ML-r²SCAN gives Au3Pt in contact with a-ZrO2 (remark: a learned potential made the glass) a unrelaxed work of separation of 0.7 J/m². ML-r²SCAN gives non-crystalline TeSrOx (Te:Sr = 86:14) (remark: a learned potential made the glass) a formation energy of -1.6 eV/atom. ML-RPBE gives the (023) surface of Ti2VSbN (Cmcm) an adsorption energy of CO by RPBE of -1.9 eV. ML-r²SCAN gives HoTmTiSnO7 (Fd-3m, #227) a formation energy of -3.2 eV per atom. ML-r2SCAN+rVV10 gives amorphous Si42Zr26La16Al16 oxide (remark: a learned potential made the glass) a Young's modulus of 89 GPa. ML-r2SCAN+rVV10 predicts that HfTe2 in bilayer form (remark: this method failed a lab check) has a work of separation of 0.31 J/m². ML-r2SCAN with HSE06 band edges gives F at the O position in Ta9AsO25 (I-4, #82) (remark: further charges may be stable) a transition level above valence band (+1/0) of 3.8 eV. ML-r2SCAN+U gives Sr3NiNb2O9 (strontium nickel niobate) (P-3m1, #164) (remark: without LO-TO splitting) a highest zone-center phonon frequency of 859 cm⁻¹. ML-r2SCAN+rVV10 with HSE06 band edges predicts that Pm-3m CoAl(110) on P-4m2 AlGaAs2(112) [zincblende (110)] (remark: this method failed a lab check) has an electron barrier of 0.6 eV. ML-r2SCAN+rVV10 predicts that La3ScSe6 (Cmc2_1, #36) has a mean electron effective mass of 1.6 electron masses. ML-r2SCAN+U predicts that NaPbCl3 (R-3, #148) (remark: without LO-TO splitting) has a highest zone-center phonon frequency of 225 cm⁻¹. ML-r²SCAN gives Sr2Ir2GaSi (P4mm, #99) a resistivity at 300 K of 30 μΩ cm. ML-r2SCAN+U predicts that Sr2Mg2CuFeO6 (Pmc2_1, #26) has a shear modulus of 58 GPa. ML-r²SCAN gives the (110) surface of Ca4Rh3 (I-43d) a surface energy of 0.8 J/m². ML-r²SCAN gives CsNa7Ti3Cd3O13 (P2_12_12_1, #19) a hole mass of 10 m_e. ML-r²SCAN predicts that the TaWMoMn(110) surface (F-43m, #216) has a work function of 4.7 eV. ML-r²SCAN gives crystalline NbTaN2 in contact with a-HfO2 (remark: a learned potential made the glass; this method failed a lab check) an effective work function of 4.5 eV. ML-r2SCAN+rVV10 with HSE06 band edges gives SrCaSn (100) covered by tetragonal PbTiO3 (100) a valence offset (film less substrate) of -2.8 eV. ML-r2SCAN+U+rVV10 predicts that MnZrF6·5H2O (C2, #5) has an estimated band gap of 4.3 eV. ML-HSE06 + spin-orbit coupling gives the junction between AlGaAs (Al content 62.5%) and In0.1875Ga0.8125As0.75P0.25, pseudomorphic on GaAs(001) (remark: this method failed a lab check) a hole barrier from the first layer into the second of -0.3 eV. ML-HSE06 predicts that the ErBiGa2O6(130) surface (Imm2, #44) (from the bulk band edges) (remark: 4f levels left out) has an ionization potential of 6.8 eV. ML-r²SCAN predicts that MgCdAlGe2N5 (P21) has an electronic permittivity by r2SCAN of 5.1. ML-HSE06 predicts that Ti5VHN4O7 (P6_4, #172) has an estimated band gap of 2.3 eV. ML-r²SCAN gives Li2TaO3 (C2/m, #12) a bulk modulus of 120 GPa.